{"compound": "rhombohedral Rb2Ti(IO3)6", "space_group": "R-3", "method": "ML-r2SCAN", "elastic stiffness C11 [GPa]": 60}